compound & symmetry & method & static dielectric constant ε0 \\
\hline
Cu2MgSnTe4 & Pmn21 & ML-r²SCAN and r²SCAN+rVV10 & 12.7 \\
Ca4Bi2O9 & P-3c1 & ML-r2SCAN & 11.4 \\
SrCaMg2Zn2Te2O12 & No. 146 & ML-r2SCAN & 15.3 \\
SrBeSi8O18 & No. 194 & ML-r2SCAN & 6.51 \\
Ca8ZrTi16VO44 & Cm & ML-r2SCAN & 24.9 \\
Hf3SnO8 & P2 & ML-B3LYP & 16.5 \\
Na2Ga2Si3O10 & R3m & ML-r2SCAN & 6.30 \\
K3Sc2NpS6 & No. 12 & ML-r2SCAN & 13.3 \\
Er3NiInS7 & No. 6 & ML-r²SCAN and HSE06 & 15.0 \\
Zn6Bi3Sb2AsO18 & P-1 & ML-r2SCAN & 21.3 \\
HgGa4P4Se & No. 160 & ML-r2SCAN & 13.6 \\
BaGe4O9 & No. 150 & ML-r2SCAN & 10.6 \\
Hf4ThSiN2O9 & No. 82 & ML-r2SCAN & 27.9 \\
Gd4Zn3O9 & No. 62 & ML-r²SCAN0 & 16.3 \\
K2RbTaS4 & Fddd & ML-r²SCAN and r²SCAN+rVV10 & 6.8 \\
Li2CaMgAl2N4 & P21 & ML-r²SCANh & 12.2 \\
Ca3PN & Pnma & ML-r2SCAN & 24.7 \\
La3Ga3Cr2O12 & No. 230 & ML-r²SCAN+U and HSE06 & 12.5 \\
Ba2F2O & Ibam & ML-HSEsol & 10.5 \\
Mn9Be2ZnO12 & No. 36 & ML-r²SCAN+U and HSE06 & 9.7 \\
Sc6SiSn6GeO19 & No. 2 & ML-r2SCAN & 17.1 \\
Nd3InO6 & No. 36 & ML-HSE06 & 15.0 \\
Ca2LaFe3O8 & No. 62 & ML-r²SCAN+U and PBEsol+U & 27.2 \\
AgTeO3 & P21/m & ML-r2SCAN & 25.1 \\